Values estimated by a neural network for possibly hypothetical materials.

ML-r2SCAN+rVV10 run on amorphous Si65Hf26Zr9 oxynitride with 50% N (remark: a learned potential made the glass) finished: E-modulus = 149 GPa